V7O13 (No. 1) was studied in ML-r²SCAN+U, where its electron density of states mass equals 5 m_e.